Estimates, from a fitted model

For each compound: ML-estimated relative permittivity; ML-estimated Debye temperature [K]; ML-estimated electronic dielectric constant; ML-estimated fundamental band gap [eV]; ML-estimated thermal conductivity λ [W/(m K)]
Sm6TmTaTiO15: 23 420 4.29 3.7 1.34
ZnNbNa2BS6: 9 255 4.83 2.5 1.12
EuLaSe3: 18 210 9.1 1.1 1.18
CoEuO3: 20 441 7.3 1.3 5.9
Dy2LaO9TaTi: 30 433 4.55 3.6 1.14
ZnV1.25P0.75O6: 10 425 3.89 2.6 2.54
Ag2Ta2Ca6P2O17: 18 397 3.49 3.8 1.18
NbTiCeO6: 38 450 4.78 2.3 2.21
GaHoO3: 14 495 3.76 5.1 6.7
Ba2InNbMo0.018W0.002O6.06: 31 455 4.57 3.5 3.78
TiSr15O17: 16 422 3.53 4.8 2.89
Al3Sr2CsO7: 10 402 2.79 5.9 1.64
Ba3K6Sb8O18: 10 226 3.57 3.1 1.37
TaSiInO6: 21 495 3.88 4.4 4.79
cesium zinc trifluoride (CsZnF3): 8 272 2.22 7.7 2.01
MgSr2Ba3Ge3O12: 13 387 3.30 5.3 2.08